compound & symmetry & method & result \\
\hline
Cu$_{2}$O$_{7}$Si$_{2}$Sr & C2/m, no. 12 & ML-r2SCAN and HSE06 & electronic polarizability volume 14.5 Å³ per formula unit \\
CsF$_{4}$O$_{2}$Tc & P-42$_{1}$m, no. 113 & ML-r2SCAN+rVV10 shifted to the HSE06 gap & estimated onset energy in excess of the band gap E$_{g}$ 0.012 eV \\